Calculated results with some random noise added

1. monoclinic HfO2, C on the O sublattice with C on the O sublattice as its nearest neighbour: approximate HSE06 (remark: a level of C_O–C_O may be missing) pair binding energy at total charge -2 2.31 eV